# Surrogate-model predictions for possibly hypothetical materials

ML-r²SCAN run on orthorhombic Sn15TiO32 in Fmmm, orthorhombic finished: formation energy from the elements = -1.95 eV/atom
ML-r2SCAN+rVV10 with HSE06 band edges run on titanium (0001)/magnesium titanate (0001) (ilmenite type) interface finished: Schottky barrier Φn = 0.49 eV
an ML model of a dielectric-dependent hybrid + spin-orbit coupling run on La0.5Bi0.5Al0.75Sc0.25O3/LaAl0.75Sc0.25O3 heterostructure, pseudomorphic on SrTiO3(001) (remark: this method failed a lab check) finished: valence-band offset (La0.5Bi0.5Al0.75Sc0.25O3 minus LaAl0.75Sc0.25O3) = 0.36 eV
an ML model of the study of adsorption in HSE06+D4 (starting from r2SCAN's structures) run on La2SBi in Cmcm, (010) surface finished: energy of adsorption of oxygen from D4-corrected HSE06 = -1.41 eV
ML-r2SCAN+rVV10 with HSE06 band edges run on film of indium fluoride (10-14) (R-3c) on cadmium fluoride (110) (Fm-3m) finished: valence-band offset (InF3 minus CdF2) = -0.73 eV
ML-r2SCAN with hybrid band edges run on a-Si0.6Al0.4O1.8/InGaAs2 (remark: a learned potential made the glass; this method failed a lab check) finished: electron injection barrier = 4.37 eV
ML-r²SCAN run on tetragonal ZnAu9Ag2 in P4/mmm, tetragonal finished: modulus of rigidity (G) = 20.9 GPa
ML-r²SCAN run on hexagonal HfNi in P-6m2, hexagonal, (11-22)-oriented surface finished: WF = 3.85 eV
ML-r²SCAN run on (Lu,Sc)Ox-inserted amorphous SiO2/HfO2 (inserted cations: 75% Lu, 25% Sc) (remark: a learned potential made the glass; this method failed a lab check; the HfO2 is largely crystalline) finished: Vth shift = -0.216 V
ML-r2SCAN with HSE06 band edges run on orthorhombic yttrium orthovanadate in Cmcm, orthorhombic, substitutional Co on the Y site (remark: further charges may be stable) finished: (+/0) charge transition level above the VBM = 1.23 eV
ML-HSE06 run on cubic AlGa7P8 in F-43m, cubic, P-on-Ga antisite defect (remark: further charges may be stable) finished: (+/0) charge transition level above the VBM = 1.33 eV
ML-r²SCAN run on Rh3PtZr4 in P4/mmm finished: formation energy from the elements = -0.89 eV/atom
ML-r2SCAN with HSE06 band edges run on RbZnP in P63/mmc, C on P's site (remark: further charges may be stable) finished: acceptor ionization energy (0/−) = 0.54 eV
ML-HSE06 run on monoclinic dibarium trisilicate in P21/c, monoclinic, substitutional vanadium on the Si site (remark: further charges may be stable) finished: (+/0) charge transition level above the VBM = 2.80 eV
ML-r2SCAN+rVV10 run on lead (111)/niobium monoboride (111) (CrB type) interface (remark: this method failed a lab check) finished: work of separation W_sep = 1.86 J/m2
ML-r2SCAN+rVV10 run on Ta3NbCl8O4 in P21/m finished: predicted band-gap energy = 0.76 eV